Approximate values from a learned model for materials that may not exist (not first-principles results)

We ran ML-r²SCAN with HSE06's shift on Hf–Si–Al–O glass (25.4 at.% Hf, 5.1 at.% Si, 3.4 at.% Al and 66.1 at.% O) (remark: a learned potential made the glass; this method failed a lab check) and found that its predicted Eg (Tauc) is 5.65 eV.

When VAgTe4 (P2/m) is calculated with ML-r²SCAN+rVV10, the plasma energy ħω_p is 1.70 eV.

When Ir2RhSnC (P4/mmm) is calculated with ML-r2SCAN, the shear elastic modulus is 89 GPa.

When a ThHfZn2N4(100) slab (P2_1) (from the bulk band edges) is calculated with ML-HSE06, the ionization potential is 4.83 eV.

We ran ML-r²SCAN and r²SCAN+rVV10 on Si5Se5S2O3 (Cmmm) and found that its total (electronic + ionic) dielectric constant is 4.58.

When TaBi15Ba8O48 (P312) is calculated with ML-r2SCAN, the total (electronic + ionic) dielectric constant is 11.9.

We ran ML-r2SCAN on the Re–Ge (110) interface and found that its interfacial energy σ is 1.41 J m⁻².

We ran ML-PBEsol on neutral V_Ni in BiNiNd5Li (I4/mcm) (Ni-rich) and found that its E_form is 1.10 eV.